The following values are all machine-learning estimates of the named functional's results, rather than calculations or measurements. Some random noise has been added.

The pair binding energy (isolated defects minus complex) for neutral pair from neutral constituents for an interstitial C atom adjacent to an interstitial Hf atom in alpha-quartz silicon dioxide (P3<sub>2</sub>21), according to surrogate HSE06, is 4.3 eV.
At the surrogate HSE06 level, the Eb for neutral defects (energy cost of separating the pair) for rhenium replacing germanium complexed with carbon replacing silicon in zincblende SiGe (F4̄3m, ordered alloy) is about 0.3 eV.
Note that the surrogate r2SCAN+rVV10 relaxed interfacial work of separation for the W (110)/rock salt-structured NbC (110) junction incorporating 12.9 atoms of F per square nanometre (remark: this method has passed no lab check, and failed one on pairs that react) is 1.72 J m⁻².
For Zr-site Ag adjacent to Hf at an interstitial site in monoclinic ZrO2, the binding energy Eb for neutral defects (positive = bound) expected from surrogate HSE06 is 8.3 eV.
Within the surrogate r2SCAN+rVV10 approximation, the relaxed interfacial work of separation for Sn (100) on B-type pentoxide-structured Nb2O5 (111) with H at 0.20 monolayer coverage where the two meet (remark: this method failed a lab check: a work of adhesion's change between two substrates) takes the value 0.6 J m⁻².
The value we adopt for the surrogate HSE06 complex binding energy (positive = bound) for neutral pair from neutral constituents of a Ge vacancy defect complexed with an In-on-Ge substitution in zincblende GeSi (an ordered alloy) is about 1.74 eV.
Within surrogate HSE06, the total binding energy for the BiGe3V cluster in Si (remark: all defects neutral) comes to 3.4 eV.
[surrogate HSE06] The binding energy of the complex (neutral defects, positive means attraction) for the scandium-bismuth pair (Scᵢ–Bi(O)) in alpha-quartz SiO₂ (P3₂21) is about 3.7 eV.
Next is an extra Mo atom between lattice sites held at a dopant-vacancy complex of composition Al2V in diamond-cubic Ge (Fd-3m), where surrogate HSE06 puts the trapping energy (energy released when the neutral cluster binds one more neutral interstitial) at 2.5 eV.
Surrogate HSE06 | the F_{O}–Cr_{Al} complex in θ-Al2O3 (C2/m) | binding energy (positive if they attract) (between neutral defects) | 0.70 eV
We report the surrogate HSE06 E_bind (energy cost of separating the pair) for neutral defects for Mg on Si's site next to interstitial B in ZrSiO4 (I41/amd) as 8.09 eV.
This section concerns the rhenium-vacancy pair (Re_In–Vac_O) in cubic indium(III) oxide, whose pairing energy (neutral defects, isolated defects minus complex) in surrogate HSE06 is -0.4 eV.
If you need the relaxed film-substrate work of separation for the Re (0001)/tugarinovite-structured MoO2 (-101) junction incorporating F at a dose of 2.5e14 cm^-2 (remark: not checked against measurements), surrogate r²SCAN gives 1.79 J m⁻².
Within the surrogate HSE06 approximation, the complex binding energy (neutral pair from neutral constituents, positive = bound) for a defect pair of substitutional indium on the lanthanum site and substitutional hafnium on the lanthanum site in hexagonal La2O3 takes the value about 0.2 eV.
Estimated E_bind (neutral defects, energy released on pairing) for the Sc_Si-V_Si associate in zincblende SiGe (F-43m, atomically ordered alloy) (surrogate HSE06): 2.9 eV.
Going by surrogate r²SCAN, the interfacial dopant segregation energy for a single Sn atom replacing Si where BaSi meets Si (001) (remark: an idealized interface) should be -1.09 eV.
